However they are worded, all statements below give machine-learned estimates of the named method's results, not calculations or measurements. Some random noise has been added.

For the Cu(001)-on-α-cristobalite-type SiO2(101) interface carrying Si at 1/2 monolayer coverage (remark: not checked against measurements), the relaxed work of separation (cost per unit area of detaching the film, with the impurity on the more favourable face) at the ML-estimated r2SCAN level of theory is 0.08 J/m².
If you need the relaxed work of adhesion for the Ir(111)/M′-fergusonite-type YTaO4(010) stack with B at an areal density of 11.2 nm^-2 between the layers (remark: this method failed a lab check: a work of adhesion's change between two substrates), ML-estimated r2SCAN+rVV10 gives 1.7 J/m².
ML-estimated r2SCAN | an interface holding 8.0 atoms/nm² of N between Mo(110) and V-ended cubic perovskite-type SrVO3(001) (remark: not checked against measurements) | relaxed separation work | 0.5 J/m²
We consider a film of Au(111) on RhSi(001) (FeSi structure) with 6.4e14 atoms/cm² of F at the interface (remark: this method has passed no lab check, and failed one on pairs that react), for which the ML-estimated r2SCAN+rVV10 film-substrate work of separation (including relaxation, with the impurity remaining on the surface where it is more stable) is 0.4 J/m2.
With ML-estimated r2SCAN+rVV10, the separation energy per unit area (after relaxation, impurity kept on the side that minimizes the energy) for W(110) in contact with rock salt-type NaF(001) across an interface containing 9.6 atoms of F per square nanometre (remark: this method failed a lab check: a work of adhesion's change between two substrates) is about 0.4 J/m2.
